{"compound": "melt-quenched amorphous Si-P-Ge-O (cation ratio Si:P:Ge = 89:8:3)", "method": "ML-r2SCAN+rVV10", "remark": "a learned potential made the glass", "density [g/cm³]": 2.28}
{"compound": "β-Al0.5In0.25Ga1.25O3/β-Al1.5Ga0.5O3 heterojunction grown on β-Ga2O3(010)", "method": "an ML model of a dielectric-dependent hybrid+SOC", "remark": "this method failed a lab check", "electron barrier from the first layer into the second [eV]": 1.24}
{"compound": "NiPtIn2", "space_group": "Amm2, No. 38", "method": "ML-r2SCAN", "estimated band gap [eV]": 0.00}
{"compound": "amorphous Ga0.9Ta0.1O1.6 on monolayer WSe2", "method": "ML-r2SCAN with hybrid band edges", "remark": "a learned potential made the glass; this method failed a lab check", "electron barrier [eV]": -0.38}
{"compound": "K2TiSe3(131) surface", "space_group": "C2/m, No. 12", "method": "ML-r2SCAN+rVV10", "surface energy [J/m²]": 0.32}
{"compound": "Ca3Al2Si3O12", "space_group": "Ia-3d, No. 230", "system": "point defect N_O", "method": "ML-DD-RSH-CAM", "remark": "further charges may be stable", "transition level above valence band (0/-1) [eV]": 4.81}
{"compound": "melt-quenched amorphous silicon calcium boron germanium oxide (Si0.47Ca0.21B0.19Ge0.13O1.695)", "method": "ML-r2SCAN with HSE06's shift", "remark": "a learned potential made the glass; this method failed a lab check", "estimated Tauc gap [eV]": 5.99}
{"compound": "CaCdSnAs2", "space_group": "Cmc21", "method": "ML-r2SCAN+rVV10", "hole mass [m_e]": 0.50}